Surrogate-model predictions

With ML-r2SCAN+rVV10, we obtain for rhombohedral NaTmS2(10-14) on a rhombohedral BiI3(01-12) substrate an interfacial work of separation of 0.41 J/m^2. With ML-r2SCAN+rVV10, we obtain for Im-3m Na(100) on Fd-3m C(111) (remark: this method failed a lab check: work of separation) an interfacial work of separation of 1.44 J/m^2. With ML-r2SCAN+rVV10, we obtain for tetragonal KInTe2(110) on a tetragonal Si3Ge(210) [diamond structure (310)] substrate an interfacial work of separation of 1.2 J/m^2. Calculations on hexagonal La(0001) on a hexagonal Mg(10-10) substrate with ML-r2SCAN+rVV10 yield an interfacial work of separation of 1.71 J/m^2. With ML-r2SCAN+rVV10, we obtain for P-3m1 PtSe2(0001) on Im-3m W(111) an interfacial work of separation of 2.17 J/m^2. Calculations on hexagonal Ru(10-10) on a tetragonal BaTiO3(210) substrate with ML-r2SCAN+rVV10 (remark: this method failed a lab check: work of separation) yield an interfacial work of separation of 2.08 J/m^2. Calculations on cubic Al(100) on an orthorhombic Cu3Al(001) substrate with ML-r2SCAN+rVV10 yield an interfacial work of separation of 2.65 J/m^2. With ML-r2SCAN+rVV10, we obtain for hexagonal TaB2(0001) on a hexagonal ScTe(10-10) substrate an interfacial work of separation of 1.6 J/m^2. Calculations on tetragonal ZrO2(001) on a cubic SrF2(111) substrate with ML-r2SCAN+rVV10 yield an interfacial work of separation of 1.22 J/m^2. Calculations on Pm-3m LaMg(100) on P-6m2 TaN(11-20) with ML-r2SCAN+rVV10 yield an interfacial work of separation of 2.85 J/m^2. With ML-r2SCAN+rVV10, we obtain for P63/mmc Zr2InN(0001) on Pm-3m BaMoO3(100) an interfacial work of separation of 3.62 J/m^2. With ML-r2SCAN+rVV10, we obtain for cubic LaNi2(110) on a tetragonal Cu2ZnGeS4(110) substrate (remark: this method failed a lab check: work of separation) an interfacial work of separation of 2.54 J/m^2. Calculations on orthorhombic ZrSi(001) on an orthorhombic AlInN2(100) [wurtzite (11-20)] substrate with ML-r2SCAN+rVV10 (remark: this method failed a lab check: work of separation) yield an interfacial work of separation of 2.32 J/m^2. Calculations on TaN(10-10) [P-6m2] on a monoclinic As2S3(010) substrate with ML-r2SCAN+rVV10 (remark: this method failed a lab check: work of separation) yield an interfacial work of separation of 0.3 J/m^2. Calculations on cubic C(100) on a rhombohedral CdCl2(0001) substrate with ML-r2SCAN+rVV10 yield an interfacial work of separation of 0.67 J/m^2. With ML-r2SCAN+rVV10, we obtain for tetragonal TiAl3(101) on a rhombohedral KSmS2(0001) substrate (remark: this method failed a lab check: work of separation) an interfacial work of separation of 0.35 J/m^2. With ML-r2SCAN+rVV10, we obtain for cubic VH2(110) on a cubic Rb2O(111) substrate (remark: this method failed a lab check: work of separation) an interfacial work of separation of 0.46 J/m^2. Calculations on cubic Cu(111) on a cubic YZn(100) substrate with ML-r2SCAN+rVV10 yield an interfacial work of separation of 2.97 J/m^2. Calculations on Fm-3m Pb(100) on P63/mmc Zr2InN(10-10) with ML-r2SCAN+rVV10 yield an interfacial work of separation of 1.26 J/m^2. With ML-r2SCAN+rVV10, we obtain for cubic Pd(111) on an orthorhombic LaBO3(100) substrate (remark: this method failed a lab check: work of separation) an interfacial work of separation of 1.19 J/m^2. With ML-r2SCAN+rVV10, we obtain for cubic Fe(110) on a hexagonal ZnS(10-10) substrate (remark: this method failed a lab check: work of separation) an interfacial work of separation of 1.71 J/m^2. Calculations on rhombohedral Sb(0001) on an orthorhombic GeSe(001) substrate with ML-r2SCAN+rVV10 (remark: this method failed a lab check: work of separation) yield an interfacial work of separation of 0.3 J/m^2. With ML-r2SCAN+rVV10, we obtain for I4/mmm NbPd3(112) on Cmc21 Si2N2O(100) (remark: this method failed a lab check: work of separation) an interfacial work of separation of 3.23 J/m^2. Calculations on cubic LaAlO3(110) on an orthorhombic CaPtO3(110) substrate with ML-r2SCAN+rVV10 yield an interfacial work of separation of 3.85 J/m^2. With ML-r2SCAN+rVV10, we obtain for hexagonal NdGa2(0001) on a trigonal ZrS2(0001) substrate (remark: this method failed a lab check: work of separation) an interfacial work of separation of 1.97 J/m^2. Calculations on a RuAl(110)/Ta-terminated 211 MAX-type Ta2AlC(0001) stack with ML-r2SCAN+rVV10 (remark: this method has passed no lab check, and failed one on pairs that react) yield an interfacial work of separation of 5.25 J/m^2. With ML-r2SCAN+rVV10, we obtain for hexagonal FeSn(20-21) on an orthorhombic Ru5Si3(010) substrate an interfacial work of separation of 2.79 J/m^2. Calculations on tetragonal TaP(101) on an orthorhombic BaZnOS(010) substrate with ML-r2SCAN+rVV10 (remark: this method failed a lab check: work of separation) yield an interfacial work of separation of 0.79 J/m^2. Calculations on P63/mcm Zr5Al3C(0001) on P63/mmc Nb2AlC(0001) with ML-r2SCAN+rVV10 yield an interfacial work of separation of 4.4 J/m^2. With ML-r2SCAN+rVV10, we obtain for cubic Mo(110) on a tetragonal CuInS2(101) substrate (remark: this method failed a lab check: work of separation) an interfacial work of separation of 2.72 J/m^2. Calculations on cubic MgAl2O4(100) on a tetragonal AgIn5Se8(001) substrate with ML-r2SCAN+rVV10 yield an interfacial work of separation of 0.61 J/m^2. With ML-r2SCAN+rVV10, we obtain for Im-3m Li(111) on P63/mmc Mo2GaC(0001) an interfacial work of separation of 2.57 J/m^2.